# Learned estimates of DFT results for real and hypothetical materials (not simulated directly)

La2MgZnAg4Pd4 in P3 / ML-DFT (r2SCAN) / plasma frequency 3.7 eV